At the ML-r2SCAN with HSE06 band edges level, NbCrN on diamond(001) (remark: this method failed a lab check) shows an n-type Schottky barrier of 4.21 eV.
According to ML-r2SCAN+D4, the (001) facet of orthorhombic Cl4F2Nb4Te3Ti2 [Amm2, no. 38] has a work function φ of 4.41 eV.
According to ML-HSE06, the (01-13) facet of trigonal O3Rh2 [P-3m1, no. 164] (from the bulk band edges) has an ionisation energy of 6.39 eV.
According to ML-HSE06, orthorhombic Ba4BiO8Ta [Cmmm, no. 65] has a clamped-ion dielectric permittivity ε(∞) of 4.33.
According to ML-r2SCAN+rVV10, the (0001) facet of trigonal ordered KW3Se1.5S1.5 [P-3, no. 147] (from the bulk band edges) has an ionisation energy of 3.26 eV.
At the ML-r2SCAN level, a film of Nb on InGaAs2(001) shows an interface energy E_int of -0.01 J/m2.
At the ML-r2SCAN+rVV10 level, ZrTaGaSiOx glass (Zr:Ta:Ga:Si = 38:25:25:12) (remark: a learned potential made the glass) shows a Young's modulus E of 105 GPa.
According to ML-r2SCAN, trigonal CaNa2O2 [P-3m1, no. 164] (remark: without LO-TO splitting) has a highest Γ-point phonon frequency of 424 cm⁻¹.
According to ML-r2SCAN, trigonal BBaO4Y [P3121, no. 152] (temperature: 300) has an average lattice thermal conductivity κL at 300 K without isotope scattering (Boltzmann transport equation, r2SCAN) of 1.79 W/m-K.
At the ML-r2SCAN+rVV10 level, the (112) facet of tetragonal S2Sb2Te [I41md, no. 109] shows a surface energy of 0.28 J/m2.
According to ML-r2SCAN, tetragonal AgAuBaIn2 [I-4m2, no. 119] has a ħω_p of 5.05 eV.
According to ML-HSE06+SOC, the In0.3125Ga0.6875As0.0625Sb0.9375/In0.4375Ga0.5625P heterojunction on a (001) InP substrate (remark: this method failed a lab check) has a valence band discontinuity ΔEv (positive if higher in In0.3125Ga0.6875As0.0625Sb0.9375) of 1.13 eV.
At the ML-r2SCAN with HSE06 band edges level, N on In's site in InAlN2 [I-42d] (remark: further charges may be stable) shows an E(+1/0) - E_VBM of 1.53 eV.
According to ML-r2SCAN, a film of In on β-Ga2O3(-201) has an interface energy E_int of 0.64 J/m2.
At the ML-r2SCAN, quasi-harmonic to first order level, trigonal B7Ge5N19Ti30 [P3221, no. 154] shows a mean linear thermal expansion coefficient at 300 K from r2SCAN of 7.2 ×10⁻⁶ K⁻¹.
According to ML-r2SCAN+rVV10, Ru(0001) on MgF2(110) (rutile structure) (remark: this method failed a lab check) has an interfacial work of separation of 0.70 J/m2.